Machine-learning estimates, not calculations

When vacancy-mediated vanadium diffusion on the silicon sublattice in SiC in F-43m (3C, 2+ charge state) is calculated with ML-r²SCAN, the migration barrier is 5.87 eV.

We ran ML-estimated r²SCAN on platinum interstitial migration in ZnSe in F-43m (zinc-blende, neutral charge state) and found that its migration barrier is 0.68 eV.

When iron interstitial migration in ZnTe in F-43m (zinc-blende, 1+ charge state) is calculated with estimated HSE, the migration barrier is 0.41 eV.

We ran ML-estimated HSE on palladium interstitial migration in Si in Fd-3m (diamond-cubic, 2+ charge state) and found that its migration barrier is 0.67 eV.

We ran ML-estimated r²SCAN on vacancy-mediated sulfur diffusion on the oxygen sublattice in Sc₂O₃ in Ia-3 (bixbyite, 2+ charge state) and found that its migration barrier is 1.94 eV.